At the ML-r2SCAN level, the (001) surface plane of Ba2SbO5 (Pnma) shows a work function Φ of 4.28 eV.

At the ML-HSE06 + SOC level, InAs/Al0.25Ga0.75As on GaAs(001) (remark: this method failed a lab check) shows a valence-band offset (InAs minus Al0.25Ga0.75As) of 0.49 eV.

According to ML-r2SCAN+rVV10, HfO2(110) (Pca2_1) grown on rhombohedral AlF3(01-12) (remark: this method failed a lab check) has an interface separation energy of 1.14 J/m².

At the ML-r2SCAN with HSE06 band edges level, a film of TaPt3 on Ge(001) (remark: this method failed a lab check) shows an n-type barrier height of 0.59 eV.

According to ML-r2SCAN+rVV10, Cs2MgBr2Cl2 (I4/mmm) has a bulk modulus of 20.4 GPa.

At the ML-r2SCAN+rVV10 with HSE06 band edges level, Cmc21 Cs2Se3(010) on R-3m RbErS2(0001) (remark: 4f levels left out) shows a valence-band offset (Cs2Se3 minus RbErS2) of -0.11 eV.

According to ML-r2SCAN+rVV10 with HSE06 band edges, the tetragonal YSi2(001)/trigonal Rb2PtC2(10-10) interface (remark: this method failed a lab check) has an n-type barrier height of 1.42 eV.

At the ML-r2SCAN+rVV10 with HSE06 band edges level, monolayer BiOCl on Co(10-10) (remark: this method failed a lab check) shows an n-type barrier height of -0.36 eV.

At the ML-r2SCANh level, Ti2AsS (P4/mmm) shows a predicted bandgap energy of 0.00 eV.

At the ML-r2SCAN+rVV10 level, Li10H14F6N2O4V2 (P-1) shows a predicted bandgap energy of 2.02 eV.

At the ML-r2SCAN with hybrid band edges level, amorphous Be0.9Si0.1O1.1 on Si (remark: a learned potential made the glass; this method failed a lab check) shows a conduction-edge offset (Be0.9Si0.1O1.1 relative to Si) of 2.66 eV.

According to ML-r2SCAN on a learned potential's paths, Ag vacancy migration in silver indium diselenide (AgInSe2) (R-3m) (path: the easiest) has a migration barrier of 0.30 eV.

According to ML-HSE06, In_Cd in Cd4Al6MoO16 (I-43m) (remark: further charges may be stable) has an E(+/0) - E_VBM of 4.10 eV.

According to ML-r2SCAN+rVV10, Mg3O(OH)4 (P-3m1) has an effective mass of holes of 3.17 m_0.

According to ML-r2SCAN, K2Ba3F8 (R-3m) has an ε∞ (r2SCAN) of 2.08.

According to ML-r2SCAN+rVV10, amorphous B65Fe29Sr6 oxide (remark: a learned potential made the glass) has an energy of formation ΔEf of -2.48 eV atom⁻¹.

At the ML-r2SCAN+rVV10 with HSE06 band edges level, P-62m CaAgP(0001) on I-42d MgGeAs2(100) shows a valence-band offset (CaAgP minus MgGeAs2) of 0.88 eV.

According to ML-r2SCAN+rVV10 with HSE06 band edges, the TiSi2(001) (Cmcm)/monoclinic HfO2(10-1) interface (remark: this method failed a lab check) has an n-type barrier height of 1.70 eV.

At the ML-r2SCAN level, a Ca3Pb electrode on amorphous ZrO2 (remark: a learned potential made the glass) shows a work per unit area to separate the interface without relaxation of 3.12 J/m².

At the ML-r2SCAN level, neutral V_Se in Li7BiSe2 (Immm) (Se-rich chemical potentials) shows a formation energy of 4.78 eV.

According to ML-r2SCAN, quasi-harmonic to first order, Gd3Mg4CuNi3 (I-43m) has a direction-averaged linear expansion coefficient αL(300 K) computed with the r2SCAN functional of 14.2 10⁻⁶/K.

According to ML-r2SCAN, CaGaSb2 (I4/mmm) has an unscreened plasma frequency of 5.04 eV.

According to ML-r2SCAN, Nb2Mo3O14 (Pmn2_1) has a static εr of 35.6.

At the ML-r2SCAN level, amorphous Sn17.1Zn11.7In10.1O61.1 (remark: a learned potential made the glass) shows a DC dielectric constant of 15.1.